Estimated by a model fitted to DFT

When a Na–Na defect pair (Naᵢ–Naᵢ) in low quartz (silicon(IV) oxide) is calculated with ML-estimated DFT-HSE06 (remark: shallow levels aren't counted), the (2+/0) thermodynamic transition level above the valence band edge is 5.13 eV.
When a Na–Y defect pair (Na_La–Y_La) in hexagonal lanthanum sesquioxide is calculated with ML-DFT-HSE06 (remark: shallow levels aren't counted), the (0/2-) thermodynamic transition level below the conduction band edge is 4.1 eV.
We ran ML-estimated DFT-HSE06 on an Ag–Sc defect pair (Ag_Ga–Sc_Ga) in zinc blende gallium monoarsenide and found that its binding energy of the complex (> 0 is attractive) for (Ag_Ga-Sc_Ga)′′ formed from Ag_Ga′′ + Sc_Ga× is 0.02 eV.
When a C–Mg defect pair (C_N–Mg_Si) in sinoite (disilicon dinitride oxide) is calculated with estimated DFT-HSE06, the binding energy of the complex (> 0 is attractive) for (C_N-Mg_Si)′′ formed from C_N× + Mg_Si′′ is -0.32 eV.
We ran ML-DFT-HSE06 on N on O's site next to interstitial Cl in theta-Al2O3 in C2/m and found that its binding energy of the complex (> 0 is attractive) for (N_O-Clᵢ)••• formed from N_O•• + Clᵢ• is 0.3 eV.
When an In–Li defect pair (In_Al–Li_Al) in w-aluminium nitride is calculated with surrogate DFT-HSE06 (remark: shallow levels aren't counted), the (1+/0) thermodynamic transition level above the valence band edge is 0.45 eV.
When an Al–Mg defect pair (Al_Si–Mg_Si) in zircon-type hafnium(IV) silicate is calculated with surrogate DFT-HSE06, the binding energy of the complex (> 0 is attractive) for (Al_Si-Mg_Si)′ formed from Al_Si′ + Mg_Si× is 0.41 eV.
We ran ML-estimated DFT-HSE06 on Be on Zr's site next to Si on Hf's site in HfZrO4 in Pc (an ordered alloy) and found that its binding energy of the complex (> 0 is attractive) for (Be_Zr-Si_Hf)′′′′ formed from Be_Zr′′ + Si_Hf′′ is 0 eV.
We ran ML-DFT-HSE06 on a Sn–vacancy defect pair (Sn_Zr–V_O) in tetragonal ZrSiO₄ (zirconium(IV) silicate) in #141 and found that its binding energy of the complex (> 0 is attractive) for (Sn_Zr-V_O)•• formed from Sn_Zr× + V_O•• is 0.34 eV.
When K in an interstitial position neighboring vanadium in an interstitial position in cubic C (carbon) in #227 is calculated with surrogate DFT-HSE06, the binding energy of the complex (> 0 is attractive) for (Kᵢ-vanadiumᵢ)•• formed from Kᵢ• + vanadiumᵢ• is -0.21 eV.
When Hf on Ga's site next to Li on Ga's site in wurtzite GaN in P63mc is calculated with estimated DFT-HSE06, the binding energy of the complex (> 0 is attractive) for (Hf_Ga-Li_Ga)′ formed from Hf_Ga• + Li_Ga′′ is 1.19 eV.
We ran surrogate DFT-HSE06 on interstitial Li next to interstitial N in 4H-SiC in P63mc and found that its binding energy of the complex (> 0 is attractive) for (Liᵢ-Nᵢ)• formed from Liᵢ• + Nᵢ× is 0.97 eV.